This document contains no calculations or measurements, only machine-learned estimates of what each named method would give. Some random noise has been added.

Here the segregation energy (negative when the best interface site is more stable than a site inside the semiconductor) for a single Ag interstitial at the Ge(100) face beneath a layer of Ta (remark: an idealized interface) is given by surrogate r²SCAN as -2.0 eV.
For Ru at an interstitial site at the junction of amorphous Zr₀.₉Al₀.₁O₁.₉₅ and Si(100) (remark: an idealized interface; a learned potential made the glass), the segregation energy per atom (most stable interface position minus a position inside the semiconductor) expected from surrogate r²SCAN is -0.1 eV.
For the Pt interstitial at the interface of Si(111) with an overlayer of Bi (arsenic type) (remark: an idealized interface), we find the surrogate r²SCAN solute segregation energy (energy with the dopant at its preferred interface site less that with it in the semiconductor) to be -1.3 eV.
Based on surrogate r²SCAN, the segregation energy (minimum dopant energy over interface sites minus its energy within the semiconductor) for substitutional N on the Si site at the interface of Si(110) with an overlayer of Nb₃Rh (remark: an idealized interface) is estimated at -4.0 eV.
The interface segregation energy for an interstitial Hf atom at the NbIr/Si(100) interface (remark: an idealized interface), according to surrogate r²SCAN, is about -3.19 eV.
Method: surrogate r²SCAN; property: energy of segregation (dopant at the optimal interface site minus dopant in the semiconductor); structure: a single Ta interstitial at the interface that Si(111) forms with Ni₂B (remark: an idealized interface); value: -1.97 eV.
The minimum segregation energy (interface minus semiconductor interior, at the most favourable site) obtained with surrogate r²SCAN for a substitutional Sb atom located at the Si(100)/amorphous Y₀.₈Sr₀.₂O₁.₄ boundary (remark: an idealized interface; a learned potential made the glass) is -0.4 eV.
For substitutional Bi at the boundary between Si(111) and a film of Pb (remark: an idealized interface), we find the surrogate r²SCAN segregation energy (dopant energy at the best interface site minus that inside the semiconductor) to be -1.6 eV.
If surrogate r²SCAN is used for interstitial Mn where Pt₂Ga₃ meets Si(111) (remark: an idealized interface), the resulting solute segregation energy (energy with the dopant at its preferred interface site less that with it in the semiconductor) is -1.3 eV.
The predicted dopant segregation energy (best interface site relative to the semiconductor interior, negative if the interface is preferred) for ScZn (relaxed from COD 1527719) on Si(100) with C on a host lattice site at the interface (remark: an idealized interface), using surrogate r²SCAN, is -1.5 eV.
The predicted bulk-to-interface segregation energy for Sb on a host lattice site at the interface of CoSi₂ (fluorite type) on Ge(111) (remark: an idealized interface), using surrogate r²SCAN, is -1.3 eV.
This section concerns a single Mg atom replacing Si at the PdGa (relaxed from COD 8103055)/Si(100) interface (remark: an idealized interface), whose segregation energy (dopant energy at the best interface site minus that inside the semiconductor) in surrogate r²SCAN is -2.9 eV.
For reference, the surrogate r²SCAN energy of segregation (dopant at the optimal interface site minus dopant in the semiconductor) for a single Hf interstitial at the Er₃Si₅/Ge(100) interface (remark: an idealized interface) is -2.1 eV.
[surrogate r²SCAN] The interfacial segregation energy (energy at the preferred interface site, taking the semiconductor interior as zero) for a single Cr interstitial at the interface that Si(100) forms with NbPtSi (relaxed from COD 1522281) (remark: an idealized interface) is about -1.8 eV.
Surrogate r²SCAN | the Ru_i defect located at the SiGe(110)/ErZn₁₂ boundary (remark: an idealized interface) | interface segregation energy (lowest-energy interface site minus semiconductor bulk site) | -1.9 eV
The energy of segregation (dopant at the optimal interface site minus dopant in the semiconductor) for an interstitial O atom at the Ge(100) face beneath a layer of amorphous Ho₀.₇Si₀.₃O₁.₄₁N₀.₁₆ (remark: an idealized interface; a learned potential made the glass), according to surrogate r²SCAN, is -0.6 eV.
